Estimates for ideal, clean interfaces

At the surrogate r²SCAN+rVV10 level, the tetragonal Co2B(101)/cubic HoTe(100) interface shows an ideal work of separation of 2.3 J m-2.
According to surrogate r²SCAN+rVV10, the β-Mo2N(101)/tetragonal GeO2(100) interface (remark: this method failed a lab check: work of separation) has an ideal work of separation of 2.7 J m-2.
At the surrogate r²SCAN+rVV10 level, the α-Ti3AlC2(0001)/orthorhombic Nb5B6(010) interface shows an ideal work of separation of 3.8 J m-2.
At the surrogate r²SCAN+rVV10 level, the hexagonal Ti2InN(0001)/rhombohedral RbTbSe2(0001) interface (remark: this method failed a lab check: work of separation) shows an ideal work of separation of 0.6 J m-2.
At the surrogate r²SCAN+rVV10 level, Pm-3m SrTl(111) on Pm-3m FeNi3(111) shows an ideal work of separation of 2.3 J m-2.
At the surrogate r²SCAN+rVV10 level, the hexagonal SrAg5(10-10)/tetragonal NbPd3(001) interface shows an ideal work of separation of 2.6 J m-2.
At the surrogate r²SCAN+rVV10 level, the bcc Nb(100)/tetragonal Hf3Te2(001) interface shows an ideal work of separation of 1.6 J m-2.
At the surrogate r²SCAN+rVV10 level, the cubic Ir(110)/hexagonal VP(10-10) interface shows an ideal work of separation of 4.3 J m-2.
According to surrogate r²SCAN+rVV10, P-3m1 La2O2S(0001) on P63/mmc MoS2(0001) has an ideal work of separation of 0.4 J m-2.
At the surrogate r²SCAN+rVV10 level, the cubic LaSn3(110)/grossite CaAl4O7(11-1) interface (remark: this method failed a lab check: work of separation) shows an ideal work of separation of 1.4 J m-2.
At the surrogate r²SCAN+rVV10 level, Fm-3m TiN(100) on P42/mnm FeGa3(001) (remark: this method failed a lab check: work of separation) shows an ideal work of separation of 1.4 J m-2.
According to surrogate r²SCAN+rVV10, the monoclinic CoGe(001)/trigonal Co2AlSi2(01-11) interface has an ideal work of separation of 4.2 J m-2.
According to surrogate r²SCAN+rVV10, the hexagonal Ti(0001)/orthorhombic Ca3VN3(001) interface (remark: this method failed a lab check: work of separation) has an ideal work of separation of 2.6 J m-2.
According to surrogate r²SCAN+rVV10, the hexagonal TiB2(10-12)/hexagonal CdSe(10-10) interface (remark: this method failed a lab check: work of separation) has an ideal work of separation of 1.8 J m-2.
According to surrogate r²SCAN+rVV10, the rhombohedral Bi4Se3(0001)/tetragonal Cu2ZnGeS4(110) interface (remark: this method failed a lab check: work of separation) has an ideal work of separation of 0.4 J m-2.
At the surrogate r²SCAN+rVV10 level, CuZn(110) deposited on HfC(001) (remark: this method has passed no lab check, and failed one on pairs that react) shows an ideal work of separation of 2.2 J m-2.